Estimated by a model fitted to DFT

[ML-predicted r2SCAN+rVV10] Al(001) on NiSi(111) (MnP structure) (remark: this method has passed no lab check, and failed one on pairs that react): interface separation energy = 2.73 J/m^2